Surrogate-model predictions

According to estimated HSE06, a Ta-for-Al substitution neighboring an interstitial Ni atom in θ-Al2O3 (space group C2/m, No. 12) has a binding energy (positive if they attract) (Ta_Al(+2) + Ni_i(+1) → Ta_Al–Ni_i(+3)) of -1.1 eV.

According to surrogate HSE06, a Cd-for-Al substitution neighboring a Sb-for-Al substitution in wurtzite AlN (remark: shallow levels aren't counted) has a transition level above valence band (+1/-1) of 4.06 eV.

At the surrogate HSE06 level, a Ga-for-Sc substitution neighboring a Mn-for-Sc substitution in cubic O3Sc2 (remark: shallow levels aren't counted) shows a transition level above valence band (-2/-4) of 5.67 eV.

According to surrogate HSE06, a Zn-for-W substitution neighboring an interstitial F atom in 2H-Se2W (space group P63/mmc, No. 194) has a binding energy (positive if they attract) (Fermi level at the valence band's top) of 0.52 eV.

At the estimated HSE06 level, a substitutional Zn dopant neighboring an interstitial H atom in diamond-cubic Ge shows a binding energy (positive if they attract) (Zn_Ge(-2) + H_i(+1) → Zn_Ge–H_i(-1)) of 1.1 eV.

At the estimated HSE06 level, a W-for-Si substitution neighboring an interstitial Cr atom in sinoite (N2OSi2) shows a binding energy (positive if they attract) (W_Si(0) + Cr_i(0) → W_Si–Cr_i(0)) of 1.14 eV.

According to estimated HSE06, an O vacancy neighboring an interstitial Cr atom in hexagonal La2O3 has a binding energy (positive if they attract) (v_O(0) + Cr_i(0) → v_O–Cr_i(0)) of 0.78 eV.

According to surrogate HSE06, a La-for-Si substitution neighboring a Se-for-N substitution in beta-N4Si3 has a binding energy (positive if they attract) (between neutral defects) of 4.62 eV.

According to surrogate r2SCAN, Mn migration by the interstitial mechanism in Ga2O3 (space group C2/m) (β-phase, charge +1) has a migration barrier of 0.29 eV.

At the ML-HSE06 level, an As-for-O substitution neighboring an interstitial Mn atom in monoclinic O2Zr shows a binding energy (positive if they attract) (As_O(+3) + Mn_i(+3) → As_O–Mn_i(+6)) of -0.54 eV.

At the ML-predicted HSE06 level, a substitutional P dopant neighboring an interstitial H atom in diamond (C) (remark: shallow levels aren't counted) shows a transition level above valence band (+2/+1) of 0.53 eV.

According to ML-predicted HSE06, a Nb-for-Zr substitution neighboring an interstitial Cu atom in O4SiZr (space group I41/amd, No. 141) (remark: shallow levels aren't counted) has a transition level above valence band (+1/0) of 4.85 eV.

At the surrogate HSE06 level, Hf on Ge's site next to interstitial Ni in α-quartz GeO2 (space group P3121) shows a binding energy (positive if they attract) (Hf_Ge(0) + Ni_i(+2) → Hf_Ge–Ni_i(+2)) of 0.28 eV.

According to ML-HSE06, a Ge-for-Ga substitution neighboring the Ga self-interstitial in wurtzite GaN (space group P63mc, No. 186) has a binding energy (positive if they attract) (between neutral defects) of 0.37 eV.

At the surrogate HSE06 level, interstitial F next to interstitial Na in alpha-quartz SiO2 (space group P3221) shows a binding energy (positive if they attract) (Fermi level at mid-gap) of 1.41 eV.

At the ML-HSE06 level, C-vacancy-assisted migration of C-site Fe in 4H-CSi (space group P63mc, No. 186) (charge state 0) shows a migration barrier of 4.37 eV.

According to surrogate HSE06, a Ta-for-In substitution neighboring a W-for-In substitution in bixbyite In2O3 (remark: shallow levels aren't counted) has a transition level above valence band (+5/+4) of 2.01 eV.

At the surrogate HSE06 level, a Mo-for-Hf substitution neighboring a W-for-Hf substitution in polar orthorhombic HfO2 (space group Pca21, No. 29) shows a binding energy (positive if they attract) (Mo_Hf(+2) + W_Hf(+2) → Mo_Hf–W_Hf(+4)) of -0.33 eV.

At the ML-estimated r2SCAN level, O-vacancy-assisted migration of O-site I in garnet Al5O12Y3 (space group Ia-3d, No. 230) (charge state +1) shows a migration barrier of 3.39 eV.

According to ML-HSE06, Na on Al's site next to interstitial Be in rhombohedral LaAlO3 (space group R-3c) has a binding energy (positive if they attract) (between neutral defects) of 8.76 eV.

At the ML-estimated r2SCAN level, Be migration by the vacancy mechanism in NiSi2 (space group Fm-3m) (fluorite-type, on Ni's site, paired with a vacancy of Ni) shows a migration barrier of 3.27 eV.

At the ML-estimated r2SCAN level, B-vacancy-assisted migration of B-site Ni in zincblende AsB (space group F-43m, No. 216) (charge state 0) shows a migration barrier of 3.47 eV.

At the ML-estimated HSE06 level, C on N's site next to Y on B's site in h-BN (space group P63/mmc) shows a binding energy (positive if they attract) (between neutral defects) of 0.74 eV.

At the ML-estimated HSE06 level, a W-for-Ce substitution neighboring an interstitial N atom in fluorite CeO2 (remark: shallow levels aren't counted) shows a transition level above valence band (-1/-2) of 3.48 eV.

At the surrogate HSE06 level, a Ca-for-Hf substitution neighboring an O vacancy in ordered Hf0.5Zr0.5O2 (space group Pc, No. 7) (alloy in an ordered configuration) shows a binding energy (positive if they attract) (Fermi level at mid-gap) of 1.4 eV.

According to ML-estimated r2SCAN, interstitial Re (Re_i) diffusion in wurtzite BeO (space group P63mc, No. 186) (charge state +3) has a migration barrier of 2.56 eV.

At the estimated r2SCAN level, W-vacancy-assisted migration of W-site Re in bcc W (space group Im-3m, No. 229) shows a migration barrier of 2.04 eV.

According to surrogate HSE06, C on O's site next to interstitial Fe in rutile TiO2 (space group P42/mnm) (remark: shallow levels aren't counted) has a transition level above valence band (+2/+1) of 2.55 eV.

At the surrogate HSE06 level, a B-for-Mg substitution neighboring an interstitial Li atom in MgO (space group Fm-3m, No. 225) shows a binding energy (positive if they attract) (B_Mg(0) + Li_i(+1) → B_Mg–Li_i(+1)) of 0.81 eV.

According to ML-predicted HSE06, an Al-for-Ga substitution neighboring a Mg-for-Ga substitution in zincblende GaSb (space group F-43m, No. 216) has a binding energy (positive if they attract) (Al_Ga(0) + Mg_Ga(-1) → Al_Ga–Mg_Ga(-1)) of -0.01 eV.

At the estimated HSE06 level, a Li-for-Zn substitution neighboring an interstitial Ni atom in zincblende SZn (space group F-43m, No. 216) (remark: shallow levels aren't counted) shows a transition level above valence band (+1/0) of 1.23 eV.

According to ML-estimated HSE06, Zn on Sn's site next to interstitial Na in α-SnO (space group P4/nmm) has a binding energy (positive if they attract) (between neutral defects) of 0.67 eV.